Rough figures, taken from calculations and perturbed at random.

For the diffusion activation energy for Ga migration by the vacancy mechanism in Ni (Fm-3m, fcc, on Ni's site, paired with a vacancy of Ni), the approximate DFT-r2SCAN value is 2.7 eV.
According to approximate DFT-r2SCAN, the diffusion activation energy for Ta migration by the vacancy mechanism in Mo (Im-3m, bcc, on Mo's site, paired with a vacancy of Mo) equals about 4.74 eV.
The diffusion activation energy that approximate DFT-r2SCAN assigns to migration of the W_{Rh}–V_{Rh} pair in fcc rhodium is about 4.0 eV.
Based on approximate DFT-r2SCAN, the diffusion activation energy for migration of the Si_{Nb}–V_{Nb} pair in bcc niobium is estimated at 2.61 eV.
Approximate DFT-r2SCAN diffusion activation energy for migration of the Pd_{Al}–V_{Al} pair in fcc aluminum: about 2.11 eV.
We consider Mn migration by the vacancy mechanism in W (Im-3m, bcc, on W's site, paired with a vacancy of W), for which the approximate DFT-r2SCAN diffusion activation energy is 5.6 eV.
In approximate DFT-r2SCAN, the diffusion activation energy associated with migration of the In_{Ta}–V_{Ta} pair in bcc tantalum is 3.72 eV.
Our approximate DFT-r2SCAN estimate of the diffusion activation energy for migration of the Zn_{Ta}–V_{Ta} pair in bcc tantalum is 3.5 eV.
Using approximate DFT-r2SCAN, we find that the diffusion activation energy for migration of the Pd_{Cu}–V_{Cu} pair in fcc copper is 1.99 eV.
